# Neural-network predictions for possibly hypothetical materials (not calculations)

| Crystal | Symmetry | Theory | Phonon-limited resistivity at 300 K [μΩ cm] |
|---|---|---|---|
| Cr₆Ga₃Ni₂RuSe₁₆ | P6̄m2, No. 187 | ML-PBEsol | 136 |
| Sc₂Pd₂Au₁₅ | R3̄m, No. 166 | ML-r2SCAN | 17.9 |
| Zr₃Cu₄S₂ | P6̄2m, No. 189 | ML-r2SCAN | 83 |
| CoAs | Pnma | ML-r2SCAN | 27.8 |
| Mg₆TaAl₂Si₃ | R3, No. 146 | ML-r2SCAN | 39.7 |
| SnNbAs₂ | P6₃/mmc, No. 194 | ML-PBEsol + SOC | 36.8 |
| SrZnSi2 | P4/nmm | ML-PBEsol + SOC | 28.1 |
| Nb₂SnB₃ | Immm, No. 71 | ML-r2SCAN | 20.0 |
| Y₄Al₃Ga₁₄Ir₂₁Rh₂ | P1, No. 1 | ML-r2SCAN | 43.2 |
| Nd₃Pt₄Sn₂Si₂ | Immm, No. 71 | ML-PBEsol | 53 |
| ScAs (scandium arsenide) | P6₃/mmc, No. 194 | ML-r2SCAN | 27.0 |
| Pt₂Si (diplatinum silicide) | I4/mmm, No. 139 | ML-r2SCAN | 4.22 |
| AuZn₂In | Pmmn, No. 59 | ML-r2SCAN | 12.0 |
| Mg₂Pd₉Cu | P4/mmm, No. 123 | ML-r2SCAN | 15.3 |
| L12 TiRh₃ | - | ML-r2SCAN | 11.8 |
| SrAuBi₃ | P4/mmm, No. 123 | ML-r2SCAN | 55 |
| Hf2Zr6Nb9Pt3 | Fm-3m | ML-r2SCAN | 73 |
| SrAg9Au4 | I4/mcm | ML-r2SCAN | 8.6 |
| Mg₄Cu₁₈PdAu | Immm, No. 71 | ML-PBEsol | 4.29 |
| In₂NbS | R3m, No. 160 | ML-PBEsol | 35.5 |
| TiV2N | P4/nmm | ML-r2SCAN | 37.9 |
| Ni₃Bi₈Rh₂₁ | Pmc2₁, No. 26 | ML-PBEsol + SOC | 94 |
| NbPdB | Cmcm, No. 63 | ML-r2SCAN | 20.4 |
| TaNb₇Sb₂S₁₆ | Cm, No. 8 | ML-r2SCAN | 133 |
| Dy₂Pd₂Pb | P4/mbm, No. 127 | ML-r2SCAN | 27.4 |
| Y₂TiZn₂SnPd₁₈ | P2₁, No. 4 | ML-PBEsol | 25.9 |
| Ni₃Pt₄Al | I4/mmm, No. 139 | ML-PBEsol | 14.3 |
| HfC (hafnium carbide) | Fm3̄m, No. 225 | ML-PBEsol | 12.7 |
| Rh5Mo2 | R-3m | ML-PBEsol | 17.0 |
| NbB₈MoRu₄ | Imma, No. 74 | ML-r2SCAN | 29.4 |
| ScIr₃ | I4̄2d, No. 122 | ML-PBEsol + SOC | 92 |
| YSc₃Mn₄N₈ | R3̄m, No. 166 | ML-r2SCAN | 76 |